Learned estimates of DFT results for real and hypothetical materials (not first-principles results):

We ran ML-r2SCAN on BaBrCuO4P in P2_12_12_1 and found that its average electron effective mass is 14.8 m_e.
We ran ML-r2SCAN on FrInP2O7 in P21/c and found that its average electron effective mass is 0.48 m_e.
When Ta3Ce(PO4)6 in R3 is calculated with ML-r2SCAN, the average electron effective mass is 8.9 m_e.
When SrVF5 in C2/c is calculated with ML-r2SCAN+U, the average electron effective mass is 29 m_e.
We ran ML-r2SCAN+rVV10 on C2H6CuISe in P21/c and found that its average electron effective mass is 0.99 m_e.
When As9Be2K7Sr in P2_1/c is calculated with ML-r2SCAN+rVV10, the average electron effective mass is 1.05 m_e.
We ran ML-r2SCAN+rVV10 on Ca5MgP4 in C2/m and found that its average electron effective mass is 0.62 m_e.
When CsO9PuRbTi3 in P6_3/m is calculated with ML-r2SCAN, the average electron effective mass is 15.5 m_e.